Estimates from a network trained on simulations for materials that may not exist:

Ca₂TaSO₆ (Cm) by ML-r²SCAN+U => arithmetic mean of the phonon frequencies 364 1/cm
CaZnGe2O6 (C2/c) by ML-r2SCAN => arithmetic mean of the phonon frequencies 375 1/cm
LiCa₂ReO₆ (Fm3̄m) by ML-r2SCAN => arithmetic mean of the phonon frequencies 349 1/cm
Ti₄C₂S (Cmcm) by ML-r²SCAN+rVV10 => arithmetic mean of the phonon frequencies 356 1/cm